These calculated values have been blurred a little, so none is exact.

This section concerns cubic RuSi(100) with a cubic ZrN(100) overlayer (remark: this method failed a lab check: a barrier's change between two metals on one substrate), whose Schottky barrier height for holes in approximate r2SCAN+rVV10 with HSE06 band edges is 0.58 eV.
Approximate r2SCAN+rVV10 with HSE06 band edges puts the Schottky barrier height for holes for monolayer MoSi2N4 on Pt(111) (remark: this method failed a lab check: a barrier's change between two contacts, against spectra) at 1.04 eV.
Here the Schottky barrier height for holes for a WGe2/Cd2SeTe(110) Schottky contact (remark: this method failed a lab check: a barrier's change between two contacts on one III–V crystal; this method failed a lab check: a barrier's change between two nitrides or other such compounds on Si or Ge) is given by approximate r2SCAN with HSE06 band edges as 0.58 eV.
Here the valence band offset of Si with respect to Sr0.7Hf0.3O1.3 for the Sr0.7Hf0.3O1.3/Si insulator-semiconductor interface (remark: a learned potential made the glass; this method failed its lab check) is given by approximate r2SCAN with hybrid band edges as 3.19 eV.
If you need the Schottky barrier height for holes for HfO2 with a crystalline NbW metal gate, interfacial oxygen 4.5 nm⁻² (remark: a learned potential made the glass; doubtful), approximate r2SCAN with HSE06 band edges gives 3.5 eV.
For a Sc5Sn3/AlGaAs2(001) Schottky contact (remark: this method failed its lab check), the approximate r2SCAN with HSE06 band edges Schottky barrier height for holes is about 1.51 eV.
The table lists the approximate r2SCAN with HSE06 band edges Schottky barrier height for holes for a Ti5Si3/c-BN(001) Schottky contact (remark: this method failed its lab check) as about 2.43 eV.
For orthorhombic Bi2TeO5(100) with a hexagonal Ru(10-10) overlayer (remark: this method failed a lab check: a barrier's change between two metals on one substrate), the approximate r2SCAN+rVV10 with HSE06 band edges Schottky barrier height for holes is about 2.3 eV.
At the approximate r2SCAN with HSE06 band edges level, the Schottky barrier height for holes for an YIr2/GaN(0001) Schottky contact (remark: this method failed its lab check) is about 1.8 eV.
We report the approximate r2SCAN+rVV10 with HSE06 band edges Schottky barrier height for holes for cubic K2Se(110) with a cubic CoGa(110) overlayer (remark: this method failed a lab check: a barrier's change between two metals on one substrate) as about 1.13 eV.
Based on approximate r2SCAN with HSE06 band edges, the Schottky barrier height for holes for a V3Ir/AlGaN2(0001) Schottky contact (remark: this method failed its lab check) is estimated at 3.49 eV.
